Neural-network predictions for real and hypothetical materials (not simulated directly).

| crystal | space group | functional | remark | predicted Eg [eV] |
|---|---|---|---|---|
| Al3F11 | No. 15 | ML-HSE06 | - | 7.00 |
| Ba3PtZrSe3S3 | Cc | ML-HSE06 | - | 2.30 |
| Ba2Bi2O5 | No. 14 | ML-HSE06 | - | 2.92 |
| Sr4DyO(BO3)3 | Cm | ML-HSE06 | 4f levels left out | 5.82 |
| CrTaO4 (chromium tantalate) | No. 109 | ML-HSE06 | - | 3.86 |
| Fr2CsNa2CuF15 | P21 | ML-HSE06 | - | 2.29 |
| As2GaSc | No. 122 | ML-HSE06 | - | 1.76 |
| CsRb3Ce2Cu4Br12 | P-1 | ML-HSE06 | - | 3.59 |
| F2N3Sc4 | No. 12 | ML-HSE06 | - | 0.00 |
| LaGa2N3 | Pna21 | ML-HSE06 | - | 2.95 |
| Ca3K4Nb4Se16Sn | No. 11 | ML-HSE06 | - | 1.56 |
| CsHfN4Re | No. 147 | ML-HSE06 | - | 3.02 |
| Bi8NiTi4 | No. 12 | ML-HSE06 | - | 0.00 |
| HgIn31P31Te | No. 160 | ML-HSE06 | - | 1.23 |
| CuLiO8Pu2 | No. 65 | ML-HSE06 | - | 1.52 |
| AlN4NaSi2 | No. 7 | ML-HSE06 | - | 5.51 |